These calculated values have been blurred a little, so none is exact.

Applied to the Ru (101̄1) GB with O interstitials at sites 1 and 2, approximate r²SCAN (VASP, on a learned potential's structure, cutoff ev: 450, mesh ang: 32, semicore: True) gives the segregation energy per defect as -1.66 eV.
For the E_b (energy cost of separating the pair) for E_F = E_v + E_g/2 for the Hᵢ–Si_Hf pair in monoclinic hafnium oxide (P2₁/c), the approximate HSE06 value is about 0.59 eV.
According to approximate HSE06, the E_b (energy cost of separating the pair) for Mg_Ga⁻ + Sn_Ga⁺ ⇌ (Mg_Ga–Sn_Ga)⁰ for the Sn_Ga–Mg_Ga pair in monoclinic gallium oxide equals about 0.03 eV.
Entry for monolayer HfS₂ stacked on monolayer WSe₂: approximate r²SCAN+rVV10 with HSE06 band edges E_c(HfS₂) - E_c(WSe₂) = about -1.46 eV.
The predicted metastable (2−/3−) defect level above the top of the valence band for Ga on Zr's site next to Ta on Zr's site in monoclinic ZrO2 (P21/c) (remark: some electrons of Ga_Zr–Ta_Zr(-3) may be the host's own), using approximate PBE0, is 5.62 eV.
The entry for the HfGe/Cd₂SeTe(110) metal-semiconductor junction (remark: this method failed its lab check) records the approximate r²SCAN with HSE06 band edges p-type SBH as 1.24 eV.
The predicted E_c(SrHfO₃) - E_c(RbAu) for Pnma SrHfO3(001) on Pm-3m RbAu(110), using approximate r²SCAN+rVV10 with HSE06 band edges, is 2.87 eV.
System: Sn in place of Ge or Si at the interface of Ge on Si(111) (0.65×10¹⁴ per cm²); functional: approximate r²SCAN; interface segregation energy E_seg with respect to bulk Ge: -0.13 eV.
